Surrogate-model predictions

estimated HSE06 predicts that the O interstitial paired with the P_O substitutional defect at nearest-neighbour distance in monoclinic HfO2 (remark: shallow levels aren't counted) has a thermodynamic +3/+1 level above the valence band of 2.67 eV.
ML-predicted HSE06 gives O on the N site next to Sc in place of one Si atom in sinoite (Si2N2O) (remark: shallow levels aren't counted) a ε(+1/0) − E_V of 0.22 eV.
estimated HSE06 gives a complex of a vacancy on the O site and interstitial Cu in α-quartz SiO2 (remark: shallow levels aren't counted) a (+4/+3) level measured from the valence band maximum of 0.42 eV.